Wherever a method is named below, the value is a machine-learned estimate of what it would give, not a calculation or measurement. Some random noise has been added.

ML-estimated hybrid DFT (HSE06) | the complex formed by Ag in an interstitial position and a Cl-for-O substitution in α-SnO | E_bind (neutral pair from neutral constituents, energy released on pairing) | about 0.34 eV
In the case of an extra Cl atom between lattice sites attached to a vacant site bordered by two Bi in substitutional positions in Ge (remark: all defects neutral), the interstitial-to-cluster binding energy from ML-estimated hybrid DFT (HSE06) is 2.1 eV.
Here the binding energy of the complex for neutral defects (positive = bound) for the lithium–rhenium complex (Li_i–Re_Si) in Si (silicon) is given by ML-estimated hybrid DFT (HSE06) as 1.3 eV.
In ML-estimated DFT (r2SCAN), the best-site segregation energy associated with the Mn_i defect at the boundary between Si(111) and a film of V3Ge (relaxed from COD 1538974) (remark: an idealized interface) is -3.3 eV.
The binding energy of the complex (energy released on pairing) for neutral pair from neutral constituents for a complex of a Cu interstitial defect and a Zr interstitial (Cu_i–Zr_i) in zircon (ZrSiO4), according to ML-estimated hybrid DFT (HSE06), is -0.25 eV.
In the case of the Cu(111)-on-rock salt-type TiN(001) interface carrying B at 14.0 atoms per nm² (remark: this method has passed no lab check, and failed one on pairs that react), the work of separation after relaxation from ML-estimated r2SCAN+rVV10 is 2.09 J/m^2.
For a system consisting of vanadium in an interstitial position adjacent to a vacant Sb site in GaSb, the ML-estimated hybrid DFT (HSE06) binding energy (positive if they attract) (between neutral defects) is 2.3 eV.
Note that the ML-estimated hybrid DFT (HSE06) E$_{b}$ for neutral defects (> 0 is attractive) for the Ag$_{\mathrm{i}}$–Cr$_{\mathrm{i}}$ center in CuAu-I ordered In$_{0.5}$Ga$_{0.5}$As (P$\bar{4}$m2, long-range-ordered alloy) is about 0.25 eV.
The entry for the a-Hf2La2O7/Si(001) heterointerface hosting the W interstitial (remark: an idealized interface; a learned potential made the glass) records the ML-estimated DFT (r2SCAN) interfacial segregation energy as about 0.4 eV.
Property: association energy for neutral defects (positive = bound); system: the Ta-Fe pair (Ta_In–Fe_i) in CuAu-I ordered As2GaIn (#115, ordered alloy); ML-estimated hybrid DFT (HSE06) value: 1.1 eV.
[ML-estimated DFT (r2SCAN)] The interface segregation energy (lowest-energy interface site minus semiconductor bulk site) for ZrGe2 (C49) on Ge(110) with the Sc interstitial at the interface (remark: an idealized interface) is about -1.8 eV.
Entry for rock salt-type ZrC(001) coated with Ce(111), with Ti impurities at 5.4e14 cm⁻² at the boundary (remark: this method has passed no lab check, and failed one on pairs that react): ML-estimated r2SCAN+rVV10 work of separation (relaxed, with the impurity staying on whichever surface gives the lower energy) = 2.8 J/m^2.
Note on substitutional Mg on the Ge site at the interface of Ti2Cu3 (relaxed from COD 1525232) on Ge(001) (remark: an idealized interface): segregation energy with ML-estimated DFT (r2SCAN) is about -2.0 eV.
Evaluating the work of separation after relaxation for CuAu(101) on rutile-type SnO2(101) with 3.7e14 N atoms per square centimetre trapped beneath the film (remark: this method failed a lab check: a work of adhesion's change between two substrates) with ML-estimated r2SCAN+rVV10 gives about 1.50 J/m^2.
In this work, the binding energy (positive if they attract) (between neutral defects) for a Cl substitutional paired with a Nb substitutional in germanium at the ML-estimated hybrid DFT (HSE06) level is 1.82 eV.
Applied to substitutional Sn on the Si site at the interface that Si(111) forms with CaGe2 (CaSi2 type) (remark: an idealized interface), ML-estimated DFT (r2SCAN) gives the best-site segregation energy as -0.52 eV.
Density functional theory with ML-estimated DFT (r2SCAN) puts the segregation energy (negative when the best interface site is more stable than a site inside the semiconductor) for a single Ag interstitial where TaN (rock salt) meets Si(111) (remark: an idealized interface) at -1.28 eV.
